Machine-learning estimates, not calculations

Compound  Method  Remark  Work of separation (WoS) [J/m²]
R-3m B13C2(01-15) on P4/nmm ThOTe(001)  ML-estimated r²SCAN+rVV10  this method failed a lab check: work of separation  0.99
rutile-type RuO2 (100) grown on cubic HfRu (100)  ML-estimated r²SCAN+rVV10  -  5.29
C2/m NbSb2(10-1) on Fm-3m Rh(110)  ML-estimated r²SCAN+rVV10  -  3.38
hexagonal Be (0001) grown on tetragonal NaMgAs (001)  ML-estimated r²SCAN+rVV10  this method failed a lab check: work of separation  0.62